Machine-learning estimates for real and hypothetical materials

## Mn₂MgB₂ (space group I4/mmm, no. 139)
ML-DFT (r2SCAN) results
plasma frequency: 3.43 eV

## amorphous Bi78Ta22 oxide
ML-r2SCAN+rVV10 results
remark: a learned potential made the glass
formation energy: -1.82 eV/atom

## (0 1 0) SrZnC₂O₆ surface (space group C222₁, no. 20)
ML-DFT (r2SCAN) results
ionization potential: 6.49 eV

## barium orthotitanate (Ba₂TiO₄) (space group I4/mmm, no. 139), (1 0 0) surface plane, from the bulk band edges
ML-hybrid DFT (HSE06) results
ionization potential: 4.87 eV

## In₃O₅F (space group Pc, no. 7)
ML-r2SCAN+U results
formation energy: -1.78 eV/atom

## amorphous Si62Ca38 oxynitride with 50% N
ML-r2SCAN+rVV10 results
remark: a learned potential made the glass
density: 2.90 g/cm³

## BiCuNiSe3 (space group P212121), (101) surface, from the bulk band edges
ML-DFT (r2SCAN) results
ionization potential: 5.03 eV

## ZnSrOSe (space group P2₁2₁2₁, no. 19)
ML-r2SCAN+rVV10, without spin-orbit coupling, over all directions results
electron effective mass: 0.260 m_e

## ZrAgF₆ (space group P1̄, no. 2)
ML-r2SCAN+U+rVV10 results
bulk modulus: 22.4 GPa

## Bi2Mg8O11 (space group P-1)
ML-r2SCAN+U results
hole mass: 1.27 m_e

## TaSiTiOx glass (Ta:Si:Ti = 58:34:8)
ML-r2SCAN+rVV10 results
remark: a learned potential made the glass
Young's modulus: 80 GPa

## Y₂O₃ (110) covered by Pb (111)
ML-r2SCAN+rVV10 with HSE06 band edges results
electron barrier: 2.36 eV

## ErGa₂/Ge (110)
ML-DFT (r2SCAN) results
interface energy: 0.40 J/m²

## (101̄3) SnAlAsO₆ surface (space group P3̄1c, no. 163)
ML-DFT (r2SCAN) results
surface energy: 1.61 J/m2

## NF2 (space group P42/mnm)
ML-DFT (r2SCAN) results
shear modulus: 5.1 GPa

## orthorhombic Rb₂ZnCl₄ (001)/tetragonal SnO₂ (100) heterojunction
ML-r2SCAN+rVV10 with HSE06 band edges results
valence offset (film less substrate): 0.35 eV

## Hf4RuB (space group P4/nbm), (001) surface
ML-DFT (r2SCAN) results
surface energy: 2.11 J/m2

## Y₄GeO₈ (space group Pnma, no. 62), N-on-O substitution, growth conditions giving the lowest defect formation energy
ML-r2SCAN with HSE06 band edges results
remark: further charges may be stable
formation energy with Fermi level in mid gap: 2.27 eV

## I41/amd YSi2(001) on R-3c TeO3(0001)
ML-r2SCAN+rVV10 with HSE06 band edges results
remark: this method failed a lab check
electron barrier: -0.25 eV

## cubic Y₂O₃ (110) on top of Mg₃AsF₃ (100) (Pm3̄m)
ML-r2SCAN+rVV10 results
remark: this method failed a lab check
work of separation: 1.31 J/m²

## amorphous Al42Zr29B29 oxide
ML-r2SCAN+rVV10 results
remark: a learned potential made the glass
density: 3.69 g/cm³

## tin (Sn) (space group R3̄m, no. 166)
ML-r2SCAN+rVV10 results
remark: without LO-TO splitting
highest zone-center phonon: 149 cm-1

## Hf₅Pb₅O₁₄ (space group P1̄, no. 2), neutral O-site vacancy, at the O-rich extreme
ML-r2SCAN+U results
formation energy: 5.23 eV

## tetragonal MnPt (110) on top of cubic CdTe (110)
ML-r2SCAN+rVV10 with HSE06 band edges results
remark: this method failed a lab check
electron barrier: 0.02 eV

## AuAl2 on GaP(110)
ML-DFT (r2SCAN) results
interface energy: 1.00 J/m²

## Pd₃AuMn₄ (space group P4mm, no. 99)
ML-DFT (r2SCAN) results
shear modulus: 59 GPa

## zirconium titanium oxide glass (Ti/(Zr+Ti) = 0.34)
ML-r2SCAN with HSE06's shift results
remark: a learned potential made the glass; this method failed a lab check
estimated Tauc gap: 4.33 eV

## C₈H₁₄INO₂Si (space group P2₁, no. 4), interstitial Pt atom
ML-r2SCAN with HSE06 band edges results
remark: further charges may be stable
transition level above valence band (0/-1): 3.25 eV

## Ge–As glass (73 at.% Ge and 27 at.% As)
ML-r2SCAN+rVV10 results
remark: a learned potential made the glass
formation energy: 0.14 eV/atom

## BL InSiS₃
ML-r2SCAN+rVV10 results
remark: this method failed a lab check
work of separation: 0.242 J/m²

## Mn4AlGe (space group Pmc21)
ML-DFT (r2SCAN) results
shear modulus: 57 GPa

## Zr₂Ga/GaN (101̄0)
ML-DFT (r2SCAN) results
interface energy: -0.44 J/m²